Rough figures, taken from calculations and perturbed at random.

In this work, the E_m (3D) for P diffusing interstitially in ordered Si0.5Ge0.5 (F-43m, No. 216, ordered zinc-blende, q=-1) at the approximate DFT-r2SCAN level is about 1.04 eV.
For In0.8125Ga0.1875As0.6875P0.3125/In0.875Ga0.125As0.4375P0.5625 on InP(001), the valence band discontinuity ΔE_v (positive if higher in the first layer) expected from approximate HSE06+SOC is about 0.0 eV.
Modelling Mg diffusing interstitially in WS2 (P6_3/mmc, No. 194, bulk 2H, q=+2) with approximate DFT-r2SCAN, one finds that the (0 0 1) in-plane migration barrier is 0.67 eV.
Turning to C on O's site next to Ti on Al's site in alpha-Al2O3 (R-3c) (remark: C_O–Ti_Al(+7) may not be converged; the host may rearrange around C_O–Ti_Al(+7)), the approximate DFT-r2SCAN metastable charge-state transition level (6+/7+) referenced to the VBM amounts to about -0.2 eV.
Q: What is the approximate DFT-r2SCAN E_b for As_Si⁺ + V_Si²⁻ ⇌ (As_Si-V_Si)⁻ (isolated defects minus complex) for As on Si's site next to a vacancy of Si in diamond cubic Si (Fd-3m) (remark: the host may rearrange around v_Si(-2))? A: 1.42 eV.
With exchange and correlation described by approximate r2SCAN+rVV10 with HSE06 band edges, the conduction band discontinuity ΔE_c (positive if higher in the top layer) for a bilayer with Sb2Te3 on top of WSSe is about -0.79 eV.
The value we adopt for the approximate DFT-r2SCAN energy of the highest-lying transition state in which the impurity atom moves of V_O-mediated C_O diffusion in Y2O3 (Ia-3, No. 206, bixbyite, q=-2) (remark: At the highest saddle the closed shell isn't the lowest electronic state) is 2.6 eV.
Density functional theory with approximate DFT-HSE06 puts the segregation energy from bulk AlAs for Se in place of As at the interface of AlAs on GaAs(001) (1.56×10¹⁴ per cm²) at about 0.1 eV.
Question: For a bilayer with GaSe on top of ZnPS3, what is the conduction band discontinuity ΔE_c (positive if higher in the top layer) in approximate r2SCAN+rVV10 with HSE06 band edges? Answer: about 0.10 eV.
Evaluating the segregation energy from bulk Si for N replacing Ge or Si at the interface between Si0.5Ge0.5 and the Si(001) substrate (incorporated dose: 1.69x10^14 at/cm2) (remark: another sort of site lies lower; the alloy is an ordered stand-in) with approximate DFT-HSE06 gives -0.09 eV.
Here the E_b for B_N⁺ + Be_B⁰ + 2 h⁺ ⇌ (B_N-Be_B)³⁺ (isolated defects minus complex) for the complex formed by antisite B on the N sublattice and a substitutional Be impurity at the B site in h-BN (remark: B_N–Be_B(+3) may not be converged; B_N(+1) may not be converged) is given by approximate DFT-HSE06 as about 5.6 eV.
Approximate DFT-HSE06 | N on O's site next to N on O's site in ZrSiO4 (I41/amd) | E_b for neutral defects (isolated defects minus complex) | about 1.5 eV
For Ir(111)/Ta2O5(100) (B-type pentoxide type) (remark: this method failed a lab check: a work of adhesion's change between two substrates), the W_sep expected from approximate r2SCAN+rVV10 is about 1.40 J/m2.
Property: valence band discontinuity ΔE_v (positive if higher in the first layer); system: Hg0.5625Mg0.4375S0.5Te0.5/Hg0.4375Cd0.5625S0.375Se0.625 on CdSe(001); approximate HSE06+SOC value: about 0.14 eV.
